Machine-learning estimates, not calculations

C2/m CuAl(10-1) on Fm-3m NiSi2(110) by surrogate r²SCAN+rVV10 → interfacial work of separation 2 J m⁻²
cubic LiZn(100)/monoclinic Co2Al9(001) by surrogate r²SCAN+rVV10 → interfacial work of separation 2 J m⁻²
cubic LaH2(111)/trigonal InSiTe3(0001) by surrogate r²SCAN+rVV10 (remark: this method failed a lab check: work of separation) → interfacial work of separation 1.6 J m⁻²
cubic HfN(100)/trigonal BiPO4(10-10) by surrogate r²SCAN+rVV10 (remark: this method failed a lab check: work of separation) → interfacial work of separation 2.3 J m⁻²
C2/m NbAs2(001) on P-6m2 WC(10-10) by surrogate r²SCAN+rVV10 → interfacial work of separation 3.5 J m⁻²
P4/mmm MnAl(001) on P4/nmm LaCuOS(001) by surrogate r²SCAN+rVV10 (remark: this method failed a lab check: work of separation) → interfacial work of separation 2.4 J m⁻²
Fe(110) in contact with LaGaO3(120) by surrogate r²SCAN+rVV10 (remark: this method failed a lab check: a work of adhesion's change between two substrates) → interfacial work of separation 1.7 J m⁻²
orthorhombic IrSi(011)/tetragonal FePt(100) by surrogate r²SCAN+rVV10 → interfacial work of separation 3.5 J m⁻²
hexagonal LaCu2(10-10)/B2 YAg(111) by surrogate r²SCAN+rVV10 → interfacial work of separation 2.9 J m⁻²
orthorhombic Nb2C(100)/rock-salt KI(110) by surrogate r²SCAN+rVV10 (remark: this method failed a lab check: work of separation) → interfacial work of separation 0.9 J m⁻²
TiO2(101) [I41/amd]/chalcopyrite CaGeN2(110) by surrogate r²SCAN+rVV10 → interfacial work of separation 1.2 J m⁻²
cubic TmAu(110)/tetragonal CuGaSe2(101) by surrogate r²SCAN+rVV10 (remark: this method failed a lab check: work of separation) → interfacial work of separation 1.8 J m⁻²
Pnma TiB(001) on C2/m Ni3Sn4(001) by surrogate r²SCAN+rVV10 → interfacial work of separation 3.4 J m⁻²
cubic BaMoO3(111)/rhombohedral InF3(11-20) by surrogate r²SCAN+rVV10 (remark: this method failed a lab check: work of separation) → interfacial work of separation 2.6 J m⁻²
C15 PrMg2(111)/hexagonal Ru(10-10) by surrogate r²SCAN+rVV10 → interfacial work of separation 3.9 J m⁻²
fcc Ag(100)/hexagonal LaSeF(10-14) by surrogate r²SCAN+rVV10 (remark: this method failed a lab check: work of separation) → interfacial work of separation 0.9 J m⁻²